The (001) surface of Hf2Ta6W6P3 (C2/m) was studied in ML-r2SCAN meta-GGA, where its γ_surf equals 2.21 J/m^2.
Within ML-HSE06 + SOC, the junction between InGaAs (In content 62.5%) and InP (substrate: In0.625Al0.375As(001)) (remark: this method failed a lab check) is found to have a conduction-band offset (InP minus In0.625Ga0.375As) of 0.40 eV.
Within ML-r²SCAN+rVV10, tetragonal La2Pd2O5(110)/rhombohedral TlBiS2(01-12) (remark: this method failed a lab check) is found to have a W_sep of 1.05 J/m^2.
Within ML-r²SCAN+rVV10, CuPdCl6 (C2/m, no. 12) is found to have an effective hole mass of 3.3 m_e.
The (0001) facet of KTl6In7S14 (R-3, no. 148) (from the bulk band edges) was studied in ML-HSE06 hybrid DFT, where its ionization potential (IP) equals 3.98 eV.
Within ML-r²SCAN on a learned potential's paths, C vacancy migration in Ta4C2AsP (P-6m2, no. 187) (path: the easiest) is found to have a migration energy of 3.25 eV.
Within ML-r2SCAN meta-GGA, amorphous S64Ti36 oxynitride with 37% N (remark: a learned potential made the glass) is found to have an estimated bandgap with tail states of 1.72 eV.
the junction between β-Ga2O3 and β-Al0.5In0.5GaO3 (substrate: β-AlGaO3(010)) was studied in an ML model of a dielectric-dependent hybrid + SOC (remark: this method failed a lab check), where its conduction-band offset (β-Al0.5In0.5GaO3 minus β-Ga2O3) equals -0.19 eV.